Ti6Te3Pd8C5 (Pm) was studied in ML-r2SCAN, where its bulk modulus equals 135 GPa. Within ML-HSE06, on the structure from r2SCAN, Al11O15N (P1) is found to have an electronic permittivity of 2.99. Within ML-r2SCAN with hybrid band edges, amorphous Ga0.7Ba0.3O1.35/4H-SiC (remark: a learned potential made the glass; this method failed a lab check) is found to have an electron barrier of -0.38 eV. Within ML-HSE06, NbOF3 (P212121) is found to have a predicted band gap of 5.48 eV. cubic Na2Se (110) with a rhombohedral Sb2Te3 (0001) overlayer, lattice match 3 was studied in ML-r2SCAN+rVV10 (remark: this method failed a lab check), where its work of separation equals 0.28 J/m². Bi on Ru's site in Cs2In4SiRuO11 (P2) (in the growth that favours it most) was studied in ML-r2SCAN with HSE06 band edges (remark: further charges may be stable), where its formation energy with Fermi level in mid gap equals 1.18 eV. ZnRh2(11-21) (P-62m) was studied in ML-r2SCAN, where its adsorption energy of O by r2SCAN equals 0.15 eV. Nb3Sn on SiGe(001) was studied in ML-r2SCAN, where its interface energy equals 0.53 J/m². Within ML-HSE06 with spin–orbit coupling, GaAs0.125Sb0.875/AlAs0.375Sb0.625 on Al0.5Ga0.5Sb(001) (remark: this method failed a lab check) is found to have an electron barrier from the first layer into the second of 0.38 eV. amorphous Zr0.82Al0.18O1.91 was studied in ML-r2SCAN+rVV10 (remark: a learned potential made the glass), where its formation energy equals -3.59 eV/atom. Within ML-r2SCAN+rVV10, amorphous As86La14 oxide (remark: a learned potential made the glass) is found to have a Young's modulus of 48.8 GPa. Within ML-r2SCAN+U, Cu3(PTe4)2 (I-42m) is found to have a bulk modulus of 28.3 GPa. a Ni3Si contact on SiGe (110) was studied in ML-r2SCAN with HSE06 band edges (remark: this method failed a lab check), where its electron barrier equals 0.66 eV. Within ML-HSE06, LaPO4 (P21/m) is found to have an electronic permittivity of 3.05. Within ML-r2SCAN, Nb3Au on an amorphous ZrO2 substrate (remark: a learned potential made the glass) is found to have a unrelaxed work of separation of 2.57 J/m². Within ML-r2SCANh, Hf3Rb5ON5 (Ima2) is found to have a formation energy of -1.19 eV/atom.